These calculated values have been blurred a little, so none is exact.

Based on approximate r²SCAN+rVV10 with HSE06 band edges, the hole barrier height for NiB (010) on a MgO (100) substrate (remark: this method failed a lab check: a barrier's change between two metals on one substrate) is estimated at about 3.57 eV.
The approximate r²SCAN with HSE06 band edges number for the hole barrier height of the interface between crystalline Nb3MoC4 and a-HfO2 (remark: a learned potential made the glass; doubtful) is about 3.7 eV.
With approximate r²SCAN+rVV10 with HSE06 band edges, the hole barrier height for InTe (100) on a BaMoO4 (001) substrate (remark: this method failed a lab check: a barrier's change between two metals on one substrate) is 3.91 eV.
The approximate r²SCAN with HSE06 band edges prediction for the hole barrier height of the interface between PtTe2 and β-Ga2O3 (100) (remark: this method failed its lab check) is about 2.23 eV.
Approximate r²SCAN+rVV10 with HSE06 band edges predicts the hole barrier height for MoP (0001) on a WS2 (0001) substrate (remark: this method failed a lab check: a barrier's change between two metals on one substrate) to be 0.60 eV.
Approximate r²SCAN+rVV10 with HSE06 band edges predicts the hole barrier height for CoSi2 (111) on a CaMg2As2 (0001) substrate (remark: this method failed a lab check: a barrier's change between two metals on one substrate) to be about 1.1 eV.
Estimated hole barrier height for HfRu (110) on a Ca2Sn (100) substrate (remark: this method failed a lab check: a barrier's change between two metals on one substrate) (approximate r²SCAN+rVV10 with HSE06 band edges): about 0.0 eV.
The approximate r²SCAN with HSE06 band edges prediction for the hole barrier height of NiSi2 on InAs(110) (remark: this method failed a lab check: a barrier's change between two contacts on one III–V crystal; this method failed a lab check: a barrier's change between two nitrides or other such compounds on Si or Ge) is 1.0 eV.
